Estimated by a model fitted to DFT

tetragonal BiOF(001) covered by cubic PrN(100)
functional: ML-r2SCAN+rVV10
work of separation: 1.1 J/m²

trigonal CaO₂H₂(0001) covered by rhombohedral KDyS₂(0001)
functional: ML-r2SCAN+rVV10
work of separation: 0.3 J/m²

fluorite-type CaF₂(111) with a Ce(001) overlayer
functional: ML-r2SCAN+rVV10
remark: this method failed a lab check: a work of adhesion's change between two substrates
work of separation: 0.7 J/m²

cubic ThRh₃(100) covered by cubic Ta(111)
functional: ML-r2SCAN+rVV10
work of separation: 6 J/m²

Im-3m Nb(110) on P42/mnm MgTa2O6(101)
functional: ML-r2SCAN+rVV10
remark: this method failed a lab check: work of separation
work of separation: 2 J/m²

hexagonal AuSn(0001) covered by cubic HoHg(111)
functional: ML-r2SCAN+rVV10
work of separation: 3 J/m²

rhombohedral TlSbTe₂(011̄2) covered by tetragonal Zr₃Te(110)
functional: ML-r2SCAN+rVV10
remark: this method failed a lab check: work of separation
work of separation: 2.8 J/m²

tetragonal OsAl₂(101) covered by tetragonal Ni₃P(101)
functional: ML-r2SCAN+rVV10
remark: this method failed a lab check: work of separation
work of separation: 4.1 J/m²

tetragonal GeO₂(101) covered by orthorhombic NiGe(011)
functional: ML-r2SCAN+rVV10
remark: this method failed a lab check: work of separation
work of separation: 1.1 J/m²

I4/mcm Mo5Si3(101) on Pm-3m YAg(100)
functional: ML-r2SCAN+rVV10
work of separation: 3.5 J/m²

cubic FeCo(110) covered by cubic Bi₂Ru₂O₇(110)
functional: ML-r2SCAN+rVV10
work of separation: 2.7 J/m²

monoclinic Al₂Ge₂O₇(110) covered by hexagonal TaSi₂(101̄1)
functional: ML-r2SCAN+rVV10
remark: this method failed a lab check: work of separation
work of separation: 1.5 J/m²

R-3m Bi(0001) on Cmcm NbB(111)
functional: ML-r2SCAN+rVV10
work of separation: 1.5 J/m²

P-4m2 Si3Ge(210) [diamond structure (310)] on P42/mnm GeO2(100)
functional: ML-r2SCAN+rVV10
work of separation: 1.2 J/m²

cubic ZnSe(100) covered by tetragonal ZnIn₂Se₄(100)
functional: ML-r2SCAN+rVV10
work of separation: 0.6 J/m²

P6222 NbSi2(10-11) on I4122 CdAs2(100)
functional: ML-r2SCAN+rVV10
remark: this method failed a lab check: work of separation
work of separation: 1.7 J/m²